ML-DFT (r2SCAN) predicts that a-SnO₂–ZnO (54 mol% SnO₂, 46 mol% ZnO) (remark: a learned potential made the glass) has a DC dielectric constant of 15.
ML-DFT (r2SCAN) gives amorphous S66Zn34 oxide (remark: a learned potential made the glass) a DC dielectric constant of 6.6.
ML-DFT (r2SCAN) gives a-Ta₂O₅–SiO₂–P₂O₅ (59.3 mol% Ta₂O₅, 37.4 mol% SiO₂, 3.3 mol% P₂O₅) (remark: a learned potential made the glass) a DC dielectric constant of 13.
ML-DFT (r2SCAN) gives amorphous Ge19As17Se58S6 (remark: a learned potential made the glass) a DC dielectric constant of 9.